Machine-learning estimates, not calculations

Crystal & Method & Interfacial work of separation [J/m²] \\
\hline
inverse perovskite Ti3AlN(110) covered by bcc Cr(110) & estimated r²SCAN+rVV10 & 3.7 \\